Predictions of a model fitted to DFT for known or invented materials (not simulated directly)

At the ML-r2SCAN level, a single V ↔ Ca site swap in Ca2VO3 (space group C2/m) (charge: 0) shows an energy to exchange two nearby atoms of 2.05 eV.